Rough figures, taken from calculations and perturbed at random.

What does approximate HSE06 give for the pairing energy (isolated defects minus complex) for Fermi level at the host's own trapped hole's level of the fluorine–magnesium complex (F(O)–Mg(Ti)) in antiferrodistortive SrTiO3 (remark: sensitive to the host's soft mode; the perfect host can distort, which the reference lacks; the host may rearrange around F_O–Mg_Ti(+1); the host may rearrange around Mg_Ti(0))? 0.04 eV.
The value we adopt for the approximate r2SCAN+rVV10 with HSE06 band edges valence band lineup (film measured from the substrate) of Cu2HgSiSe4(110) on triclinic HfZrO4(101) [baddeleyite (-101)] is about 1.8 eV.
The entry for a ScS(100) contact on ZnIn2Se4(100) (remark: this method failed a lab check: a barrier's change between two metals on one substrate) records the approximate r2SCAN+rVV10 with HSE06 band edges n-type SBH as about 0.18 eV.
In approximate HSE06, the metastable (1+/0) donor level above the valence band associated with the carbon–vacancy complex (C(Al)–V(O)) in α-Al2O3 (R-3c, rhombohedral) (remark: C_Al–v_O can rearrange into a lower defect) is about 3.97 eV.
Approximate r2SCAN (VASP, on a learned potential's structure, cutoff ev: 450, mesh ang: 32, semicore: True) segregation energy normalised per defect for the Mo Σ3(112) grain boundary with S substituted at the loose site (2× supercell): about -1.3 eV.
Turning to substitutional Mn on the Al or Ga site at the Al0.5Ga0.5As/GaAs(001) heterointerface (areal density 1.56 × 10¹⁴ cm⁻²), the approximate HSE06 impurity transfer energy from bulk GaAs to bulk Al0.5Ga0.5As amounts to 0.05 eV.
